# Properties predicted by machine learning for possibly hypothetical materials

MgIr2 on GaSb(110) by ML-DFT (r2SCAN) -> interfacial energy per unit area (γ_int) 0.5 J/m^2
NbSe12Tb8 [Pmn2_1, #31] by ML-DFT (r2SCAN) (remark: 4f levels left out) -> predicted band gap Eg 0.3 eV
Sn(100) deposited on Y2SiO5(11-1) by ML-r2SCAN+rVV10 with HSE06 band edges (remark: this method failed a lab check) -> φBn 2.5 eV
BaSnO3/KNbO3, coherently strained to (001)-oriented KTaO3 by an ML model of a dielectric-dependent hybrid + spin-orbit coupling (remark: this method failed a lab check) -> conduction-band edge of KNbO3 above that of BaSnO3 -0.3 eV
InS2SbSe [P3m1, #156], neutral sulfur vacancy, S-rich chemical potentials by ML-r2SCAN+rVV10 -> ΔEf 1.8 eV
non-crystalline Al0.51Hf0.29Si0.2O1.21N0.36 by ML-r2SCAN+rVV10 (remark: a learned potential made the glass) -> modulus of elasticity in tension 153 GPa
InSr3Zn2 [P4/mmm, #123], (001) facet by ML-DFT (r2SCAN) -> surface energy σ 0.7 J/m^2
non-crystalline TiO2-Ta2O5-ZrO2 (molar ratio 56.1:27.4:16.6) by ML-r2SCAN with HSE06's shift (remark: a learned potential made the glass; this method failed a lab check) -> predicted Tauc optical gap 4.3 eV
LaTa3H14C17O15 [Cc] by ML-r2SCAN+rVV10 -> shear modulus G 13 GPa
In0.3125Ga0.6875As0.4375P0.5625/GaAs1−xPx (x = 0.4375), coherently strained to (001)-oriented Al0.8125Ga0.1875P by ML-HSE06 + spin-orbit coupling (remark: this method failed a lab check) -> conduction-band edge of GaAs0.5625P0.4375 above that of In0.3125Ga0.6875As0.4375P0.5625 0.2 eV
Cr(110) on SnO2(101) (rutile structure) by ML-r2SCAN+rVV10 with HSE06 band edges -> φBn -0.4 eV
O2SiZr2 [I4/mmm, #139] by ML-DFT (r2SCAN) -> formation energy per atom -2.3 eV per atom
HgO6W2 [P2_1/c, #14] by ML-hybrid DFT (HSE06) (remark: without LO-TO splitting) -> ω_max(Γ) 990 cm-1
non-crystalline Zn0.8In0.11Sn0.09O1.145 by ML-r2SCAN+rVV10 (remark: a learned potential made the glass) -> material density 5.9 g/cc
NiGe deposited on InGaAs2(001) by ML-DFT (r2SCAN) -> interfacial energy per unit area (γ_int) 1.1 J/m^2
cubic SrZrO3(100) on top of CuGaTe2(103) by ML-r2SCAN+rVV10 (remark: this method failed a lab check) -> ideal work of separation (W_sep) 0.8 J/m^2